ML estimates for real and hypothetical materials (not calculations)

1. Mg2HgO3 (P21/m), at 300 K: ML-r2SCAN isotopically pure lattice thermal conductivity 11.0 W/(m K)
2. CaZnTeO (P3m1): ML-r2SCAN mean lattice thermal conductivity with one isotope of each element at 300 K by the Boltzmann equation in r2SCAN 3.9 W/(m K)
3. BeGaSnAs3 (Pnc2), temperature: 300: ML-r²SCAN+rVV10 mean lattice thermal conductivity with one isotope of each element at 300 K by the Boltzmann equation in r2SCAN 24.4 W/(m K)
4. HgMgS2 (P-4m2): ML-r²SCAN+rVV10 mean lattice thermal conductivity with one isotope of each element at 300 K by the Boltzmann equation in r2SCAN 2.03 W/(m K)
5. KPd2Se3 (P-3m1), at T = 300 K: ML-r2SCAN isotopically pure lattice thermal conductivity 2.01 W/(m K)
6. AgZn2AlTe4 (I-42m), temperature: 300: ML-r2SCAN mean lattice thermal conductivity with one isotope of each element at 300 K by the Boltzmann equation in r2SCAN 4.4 W/(m K)
7. CsIn(TeO3)BrF (P21/c), temperature: 300: ML-r2SCAN mean lattice thermal conductivity with one isotope of each element at 300 K by the Boltzmann equation in r2SCAN 0.62 W/(m K)
8. La2OSe2 (P21/c), temperature: 300: ML-r2SCAN mean lattice thermal conductivity with one isotope of each element at 300 K by the Boltzmann equation in r2SCAN 2.36 W/(m K)
9. MgTi2O5 (magnesium dititanate) (C2): ML-r2SCAN mean lattice thermal conductivity with one isotope of each element at 300 K by the Boltzmann equation in r2SCAN 7.3 W/(m K)
10. Y12Zn4Te5Se15 (C2/m): ML-r²SCAN+rVV10 mean lattice thermal conductivity with one isotope of each element at 300 K by the Boltzmann equation in r2SCAN 2.45 W/(m K)
11. PtSnSe4 (P2/m), at T = 300 K: ML-r²SCAN+rVV10 isotopically pure lattice thermal conductivity 15.1 W/(m K)
12. Ca14ZnNiO16 (P4/mmm), at T = 300 K: ML-r²SCAN+U isotopically pure lattice thermal conductivity 7.0 W/(m K)
13. RbNiS (C2/c), at T = 300 K: ML-r²SCAN+rVV10 isotopically pure lattice thermal conductivity 2.03 W/(m K)
14. Ca2CdSiFS3 (Cm): ML-r2SCAN mean lattice thermal conductivity with one isotope of each element at 300 K by the Boltzmann equation in r2SCAN 1.51 W/(m K)
15. PrNiBi (F-43m): ML-r2SCAN mean lattice thermal conductivity with one isotope of each element at 300 K by the Boltzmann equation in r2SCAN 5.5 W/(m K)
16. ScMg2InS4 (I-42m): ML-r²SCAN+rVV10 mean lattice thermal conductivity with one isotope of each element at 300 K by the Boltzmann equation in r2SCAN 1.63 W/(m K)